Values estimated by a neural network for materials that may not exist (not simulated directly):

At the ML-r²SCAN level, orthorhombic LaLuS$_{3}$ (space group Cmcm, orthorhombic) shows a hole mass of 0.72 m₀.